Neural-network predictions for known or invented materials (not calculations)

With ML-r2SCAN meta-GGA, we obtain for AcAsS16O5 (C2/c) a polaronic binding energy of a hole of 92 meV.
With ML-r2SCAN meta-GGA, we obtain for Rh14Bi4Co3Ti15 (No. 140) an interband ε_2 at 1.5 eV of 27.
With ML-r²SCAN with spin–orbit coupling, we obtain for Sn2TeS (No. 26) a coefficient α of the SOC-induced valence-band spin splitting of 0.436 eV Å.
Calculations on AuPF6 (No. 15) with ML-r²SCAN with spin–orbit coupling yield a spin-splitting strength α in the conduction band of 0.000 eV Å.
Calculations on ZnAuCu2Ba (No. 44) with ML-r2SCAN meta-GGA yield a universal anisotropy index A^U of 1.5.
With ML-r2SCAN meta-GGA, we obtain for AlAg4Y5 (No. 123) an energy of the lowest-lying plasmon of 12 eV.
Calculations on Sn3Pt4ScLa2 (No. 115) with ML-r2SCAN meta-GGA yield a bandgap calculated with spin–orbit coupling (SOC) of 0.0 eV.
Calculations on ZnRe3N6 (P63/mcm) with ML-r2SCAN meta-GGA yield a Debye sound velocity v_D of 3.0 km/s.
With ML-r2SCAN meta-GGA, we obtain for Mo2Tl3LiO8 (No. 186) a cohesive energy with SOC of 4.7 eV atom⁻¹.
Calculations on ZnRb4O3 (No. 14) with ML-r2SCAN meta-GGA yield an electronic band gap at the r2SCAN level without SOC of 2.1 eV.
Calculations on Y2Ra2Se5 (No. 15) with ML-r²SCAN shifted to the HSE06 gap yield a long-wavelength refractive index of 2.4.
With ML-r²SCAN+rVV10, we obtain for SnNb3Ti3Te8 (No. 146) a net magnetic moment μ of 0.00 μB per atom.